Surrogate-model predictions

## Fm-3m Cu(111) on P4/mmm FeNi(100)
ML-r²SCAN+rVV10 results
work of separation W$_{sep}$: 3.67 J/m2

## fcc Th(100) on a bcc Na(110) substrate
ML-r²SCAN+rVV10 results
work of separation W$_{sep}$: 0.86 J/m2

## Fd-3m YNi2(100) on P42/nmc ZrO2(001)
ML-r²SCAN+rVV10 results
remark: this method failed a lab check: work of separation
work of separation W$_{sep}$: 2.43 J/m2

## L12 ScRh$_3$(111) on a Heusler Co$_2$FeGa(100) substrate
ML-r²SCAN+rVV10 results
work of separation W$_{sep}$: 4.31 J/m2

## cubic LuMg(111) on a fcc Al(111) substrate
ML-r²SCAN+rVV10 results
work of separation W$_{sep}$: 2.22 J/m2

## cubic Ca(111) on a tetragonal Nb$_4$O$_5$(201) substrate
ML-r²SCAN+rVV10 results
work of separation W$_{sep}$: 1.82 J/m2

## cubic ScPd$_3$(111) on a rock-salt PaAs(100) substrate
ML-r²SCAN+rVV10 results
work of separation W$_{sep}$: 2.81 J/m2

## Fm-3m LaH2(111) on I4/mmm MoSi2(110)
ML-r²SCAN+rVV10 results
work of separation W$_{sep}$: 2.21 J/m2

## monoclinic ZnSiO$_3$(110) on a cubic CaO(100) substrate
ML-r²SCAN+rVV10 results
work of separation W$_{sep}$: 0.73 J/m2

## tetragonal WSi$_2$(110) on a cubic Li$_2$Te(111) substrate
ML-r²SCAN+rVV10 results
remark: this method failed a lab check: work of separation
work of separation W$_{sep}$: 1.11 J/m2

## I4/mcm CuAl2(211) on Fm-3m TbN(100)
ML-r²SCAN+rVV10 results
remark: this method failed a lab check: work of separation
work of separation W$_{sep}$: 1.81 J/m2

## fcc Pd(100) on a monoclinic Nb$_6$C$_5$(110) substrate
ML-r²SCAN+rVV10 results
work of separation W$_{sep}$: 4.03 J/m2

## Pd(001)/berlinite-type AlPO$_4$(10$\bar{1}$2)
ML-r²SCAN+rVV10 results
remark: this method failed a lab check: a work of adhesion's change between two substrates
work of separation W$_{sep}$: 0.8 J/m2

## tetragonal CoPt(001) on a rhombohedral LaCuO$_2$(01$\bar{1}$2) substrate
ML-r²SCAN+rVV10 results
remark: this method failed a lab check: work of separation
work of separation W$_{sep}$: 1.6 J/m2

## P63/mmc Sm(0001) on Imma BaAg2(011)
ML-r²SCAN+rVV10 results
work of separation W$_{sep}$: 1.43 J/m2

## bcc Ta(110) on a cubic GaAs(110) substrate
ML-r²SCAN+rVV10 results
remark: this method failed a lab check: work of separation
work of separation W$_{sep}$: 2.62 J/m2

## P-3m1 MgI2(0001) on Fm-3m AgBr(111)
ML-r²SCAN+rVV10 results
work of separation W$_{sep}$: 0.26 J/m2

## cubic LaS(100) on a hcp Er(10$\bar{1}$0) substrate
ML-r²SCAN+rVV10 results
work of separation W$_{sep}$: 1.34 J/m2

## hexagonal Sc$_5$Ge$_3$(10$\bar{1}$0) on a hexagonal LaCu$_2$(10$\bar{1}$1) substrate
ML-r²SCAN+rVV10 results
work of separation W$_{sep}$: 2.28 J/m2

## cubic BeSe(110) on a zinc-blende ZnTe(100) substrate
ML-r²SCAN+rVV10 results
work of separation W$_{sep}$: 0.35 J/m2

## B2 ErMg(111) on a cubic Si(100) substrate
ML-r²SCAN+rVV10 results
remark: this method failed a lab check: work of separation
work of separation W$_{sep}$: 3.19 J/m2

## perovskite Ti$_3$AlC(111) on a trigonal BaMg$_2$As$_2$(0001) substrate
ML-r²SCAN+rVV10 results
remark: this method failed a lab check: work of separation
work of separation W$_{sep}$: 1.55 J/m2

## cubic BaZrO$_3$(100) on a hexagonal MoTe$_2$(0001) substrate
ML-r²SCAN+rVV10 results
work of separation W$_{sep}$: 0.49 J/m2

## Pm-3m ThRh3(100) on Fm-3m CaSe(100)
ML-r²SCAN+rVV10 results
remark: this method failed a lab check: work of separation
work of separation W$_{sep}$: 2.07 J/m2